Machine-learning estimates, not calculations

Crystal, Method, Remark, Result
film of cubic CoSi(110) on tetragonal AuI(001), ML-estimated r2SCAN+rVV10, this method failed a lab check: work of separation, separation work 0.4 J/m2
film of hexagonal Mg(10-10) on rhombohedral Ba3P2O8(01-15), ML-estimated r2SCAN+rVV10, this method failed a lab check: work of separation, separation work 0.88 J/m2
I4/m Nb4N5(100) on Pm-3m MgAg(100), ML-estimated r2SCAN+rVV10, -, separation work 2.19 J/m2
film of cubic NdHg(111) on rhombohedral La4Ti3O12(01-12), ML-estimated r2SCAN+rVV10, this method failed a lab check: work of separation, separation work 1.85 J/m2
film of hexagonal MoP(10-11) on cubic ErNiSb(110), ML-estimated r2SCAN+rVV10, this method failed a lab check: work of separation, separation work 2.84 J/m2
film of orthorhombic Zr3AlN(001) on cubic Ag(111), ML-estimated r2SCAN+rVV10, -, separation work 2.34 J/m2
Pt(001) on HfSi2(111) (C49 structure), ML-estimated r2SCAN+rVV10, "this method has passed no lab check, and failed one on pairs that react", ideal work of separation (W_sep) 4.69 J/m2
P63mc CdSe(0001)A on P3121 Se(10-10), ML-estimated r2SCAN+rVV10, -, separation work 0.26 J/m2
film of rhombohedral Bi3Se4(0001) on trigonal Ti3O(0001), ML-estimated r2SCAN+rVV10, -, separation work 3.26 J/m2
film of orthorhombic ZrGe2(001) on cubic KCl(100), ML-estimated r2SCAN+rVV10, this method failed a lab check: work of separation, separation work 0.38 J/m2
film of monoclinic YTaO4(010) on tetragonal HfO2(100), ML-estimated r2SCAN+rVV10, -, separation work 1.78 J/m2
film of hexagonal BeO(10-10) on cubic PbSe(110), ML-estimated r2SCAN+rVV10, -, separation work 0.51 J/m2
film of rhombohedral Mo3Te4(10-11) on trigonal Li2CeN2(0001), ML-estimated r2SCAN+rVV10, this method failed a lab check: work of separation, separation work 0.76 J/m2
film of tetragonal TaNi2(112) on cubic GaSb(100), ML-estimated r2SCAN+rVV10, this method failed a lab check: work of separation, separation work 3.29 J/m2
film of cubic TbMg(110) on orthorhombic MgGeN2(100), ML-estimated r2SCAN+rVV10, this method failed a lab check: work of separation, separation work 2.34 J/m2
film of rhombohedral Ba3As2O8(0001) on cubic MgAl2O4(111), ML-estimated r2SCAN+rVV10, -, separation work 2.25 J/m2
HfSiO4(100) (zircon structure)–Cu3Au(111) interface, ML-estimated r2SCAN+rVV10, this method failed a lab check: a work of adhesion's change between two substrates, ideal work of separation (W_sep) 0.77 J/m2
film of hexagonal WN(10-10) on tetragonal Ni2B(211), ML-estimated r2SCAN+rVV10, -, separation work 2.15 J/m2
KMgF3(110) (cubic perovskite structure)–Hf(0001) interface, ML-estimated r2SCAN+rVV10, this method failed a lab check: a work of adhesion's change between two substrates, ideal work of separation (W_sep) 0.96 J/m2
film of cubic Au(111) on orthorhombic SrGd2O4(001), ML-estimated r2SCAN+rVV10, this method failed a lab check: work of separation, separation work 0.93 J/m2
Pnma CoB(110) on I4/mmm TiAl3(001), ML-estimated r2SCAN+rVV10, -, separation work 4.41 J/m2
film of tetragonal Pt2Si(101) on cubic Cu(100), ML-estimated r2SCAN+rVV10, -, separation work 2.98 J/m2
film of cubic PtP2(110) on cubic RbAu(110), ML-estimated r2SCAN+rVV10, -, separation work 1.12 J/m2
R-3 MgPdF6(01-12) on Pmc21 AlGaN2(100) [wurtzite (11-20)], ML-estimated r2SCAN+rVV10, -, separation work 2.5 J/m2
film of cubic TaC(100) on orthorhombic Rb2PtS2(001), ML-estimated r2SCAN+rVV10, this method failed a lab check: work of separation, separation work 0.43 J/m2
film of cubic Fe(110) on orthorhombic Ag2SO4(011), ML-estimated r2SCAN+rVV10, this method failed a lab check: work of separation, separation work 1.47 J/m2
film of tetragonal W5Si3(100) on rhombohedral RbDyS2(0001), ML-estimated r2SCAN+rVV10, this method failed a lab check: work of separation, separation work 0.35 J/m2
film of hexagonal Zn(0001) on cubic ZrRh3(100), ML-estimated r2SCAN+rVV10, -, separation work 3.75 J/m2
film of trigonal V6C5(0001) on cubic Au(111), ML-estimated r2SCAN+rVV10, -, separation work 3.06 J/m2
film of cubic PbTe(100) on cubic Ca3PN(100), ML-estimated r2SCAN+rVV10, -, separation work 1.08 J/m2
film of cubic HoAuSn(110) on tetragonal BiOCl(001), ML-estimated r2SCAN+rVV10, -, separation work 0.7 J/m2
film of cubic CaTe(100) on cubic CdS(110), ML-estimated r2SCAN+rVV10, -, separation work 0.41 J/m2